Approximate values: calculated results with some random noise added.

When a P–S defect pair (P$_{Si}$–S$_{C}$) in 4H-silicon carbide is treated with approximate r2SCAN, the E$_{rel}$ (lowest found at r = 3.61 Å, q = +3, zero at the nearest pair) is -0.48 eV.
For the segregation energy from bulk Si$_{0.75}$Ge$_{0.25}$ of boron substituted for germanium or silicon at the interface of Si$_{0.75}$Ge$_{0.25}$ grown on Si(110) (0.6 x 10^14 cm^-2) (remark: the alloy is an ordered stand-in), approximate r2SCAN yields 0.09 eV.
For Li on Ga's site next to Li on Ga's site in β-Ga2O3 (C2/m) (remark: Li_Ga–Li_Ga(-4) may not be converged), the association energy for Fermi level at the conduction band minimum (positive means attraction) expected from approximate HSE06 is -1.43 eV.
Note that the approximate r2SCAN+rVV10 with HSE06 band edges conduction band offset E$_{c}$(MoTeSe) − E$_{c}$(ZrSSe) for MoTeSe on ZrSSe is about 1.09 eV.
Our approximate HSE06 estimate of the metastable trap depth E$_{c}$ − E$_{t}$ (+3/+2) for a S–Li defect pair (S$_{O}$–Li$_{i}$) in β-gallium(III) oxide (#12) is 2.31 eV.
Going by approximate HSE06, the trap depth E$_{c}$ − E$_{t}$ (+1/0) for a H–N defect pair (H$_{i}$–N$_{i}$) in 4H-silicon carbide should be 2.69 eV.
